1. Ag6Mg6Sr (space group No. 141): ML-r2SCAN meta-GGA estimated energy gap 0.00 eV
2. Ti9Zn2Co7C5 (space group P-3m1): ML-r2SCAN meta-GGA estimated energy gap 0.00 eV
3. Ag2Fe2ZrO5 (space group C2/m): ML-r2SCAN+U estimated energy gap 0.94 eV
4. As6BeO24Th4 (space group No. 5): ML-r2SCAN meta-GGA estimated energy gap 4.85 eV
5. AsGeSbSe2Te (space group No. 156): ML-r2SCAN meta-GGA estimated energy gap 0.00 eV
6. La3NbO (space group No. 12): ML-r2SCAN+rVV10 estimated energy gap 0.00 eV
7. As11Ni3 (space group No. 146): ML-r2SCAN+rVV10 estimated energy gap 0.00 eV
8. InN3Y4 (space group No. 194): ML-r2SCAN+rVV10 estimated energy gap 0.00 eV